Q: What does ML-r2SCAN give for MoRu5 in Cmmm?
A: The reflectance at a wavelength of 650 nm is 72.4 %.